# Properties predicted by machine learning for known or invented materials

ML-r2SCAN+rVV10 with HSE06 band edges run on NbN(100)/monolayer SnS contact (remark: this method failed a lab check) finished: electron barrier height = 0.53 eV
ML-DFT-r2SCAN run on Si2Ag5C3N5O5 (space group R-3) finished: hole eff. mass = 2.89 m_e